Surrogate-model predictions for materials that may not exist (not first-principles results).

Compound; Space group; Theory; Result
Mg3Ta2N4; P2_1/c; ML-DFT (r2SCAN); ωp 2.5 eV
Mg3Ni2Ag; P4/mmm; ML-DFT (r2SCAN); ωp 6.1 eV
Sr3Ca7Au4; C2/m; ML-DFT (r2SCAN); ωp 2.4 eV
HfZrSbP; P63mc; ML-DFT (r2SCAN); ωp 2.5 eV
F2Ru5Fe4; Fmmm; ML-DFT (r2SCAN); ωp 2.7 eV
Ti4TaC3; Pmmm; ML-DFT (r2SCAN); ωp 3.7 eV
Ba2ScIn5; I4/mmm; ML-DFT (r2SCAN); ωp 3.9 eV
HfIn4Au5; P-1; ML-DFT (r2SCAN); ωp 4.4 eV
Hf2TaC3; C2/m; ML-DFT (r2SCAN); intraband plasma energy at the r2SCAN level 5.6 eV
LaCo2SnN; P3m1; ML-DFT (r2SCAN); ωp 2.1 eV
Sr2Al6In2PdRh13; I4/mmm; ML-DFT (r2SCAN); ωp 3.4 eV
Sr2NiSb4Ir5Au3; Cmc2_1; ML-DFT (r2SCAN); ωp 2.3 eV
Ni9Ga2Sb; P4/mmm; ML-r2SCAN+rVV10; ωp 2.2 eV
La4PtAl; P2_1/m; ML-DFT (r2SCAN); ωp 2.3 eV
IrPt7Si2; Pmm2; ML-DFT (r2SCAN); ωp 4.3 eV
LaTiAuAl2; P4/nmm; ML-DFT (r2SCAN); ωp 2.5 eV
LiFe6Si5; Pm-3; ML-DFT (r2SCAN); ωp 1.7 eV
Y5Sb3As; P6_3/mcm; ML-DFT (r2SCAN); ωp 2.2 eV
Ca3Cu4As2; P4_1; ML-DFT (r2SCAN); ωp 2.1 eV
Ho4Ga2AlSi2; Pmma; ML-DFT (r2SCAN); ωp 2.9 eV
Tb2TiGa3Pt2Pb; R3m; ML-DFT (r2SCAN); ωp 2.3 eV
Gd6Sc3Pd27Pt8O9; P4/mmm; ML-DFT (r2SCAN); ωp 2.7 eV
TaCu9Rh12W3; Pmc2_1; ML-DFT (r2SCAN); ωp 3.0 eV
Mo2Cr21C6; Fm-3m; ML-DFT (r2SCAN); ωp 1.3 eV